Machine-learning estimates:

Mn1 Ni1 O8 Sb2 (space group Cmmm, orthorhombic) was studied in ML-r²SCAN+U, where its distance to the next valence band of its spin equals 0.25 eV.